Surrogate-model predictions

* monoclinic hafnium oxide (space group P2<sub>1</sub>/c), Ta<sub>Hf</sub>-Mn<sub>Hf</sub>: surrogate HSE06 complex binding energy (energy released on pairing) for Mn<sub>Hf</sub><sup>0</sup> + Ta<sub>Hf</sub><sup>+</sup> ⇌ (Mn<sub>Hf</sub>–Ta<sub>Hf</sub>)<sup>+</sup> 0.09 eV
* α-quartz germanium dioxide, Mg<sub>Ge</sub>-C<sub>O</sub>: ML-estimated HSE06 complex binding energy (energy released on pairing) for neutral pair from neutral constituents 3.69 eV
* cubic boron arsenide, interstitial vanadium adjacent to a Ba atom occupying a B lattice site: ML-estimated HSE06 complex binding energy (energy released on pairing) for neutral pair from neutral constituents 1.56 eV
* bixbyite indium oxide, v<sub>In</sub>-v<sub>In</sub>: estimated HSE06 complex binding energy (energy released on pairing) for neutral pair from neutral constituents 1.31 eV
* alpha-quartz silica, interstitial vanadium adjacent to interstitial K: ML-HSE06 complex binding energy (energy released on pairing) for K<sub>i</sub><sup>+</sup> + vanadium<sub>i</sub><sup>+</sup> ⇌ (K<sub>i</sub>–vanadium<sub>i</sub>)<sup>2+</sup> -0.81 eV
* gallium nitride (GaN), interstitial vanadium adjacent to a Sn atom occupying a Ga lattice site: ML-HSE06 complex binding energy (energy released on pairing) for Sn<sub>Ga</sub><sup>+</sup> + vanadium<sub>i</sub><sup>0</sup> ⇌ (Sn<sub>Ga</sub>–vanadium<sub>i</sub>)<sup>+</sup> 0.19 eV
* HZO (HfZrO<sub>4</sub>) (space group Pc), Sr<sub>Hf</sub>-Sb<sub>Hf</sub>, alloy with ordered site occupancy: surrogate HSE06 complex binding energy (energy released on pairing) for neutral pair from neutral constituents 3.25 eV
* beta-gallium oxide (space group C2/m), K<sub>i</sub>-I<sub>O</sub>: estimated HSE06 complex binding energy (energy released on pairing) for neutral pair from neutral constituents -0.31 eV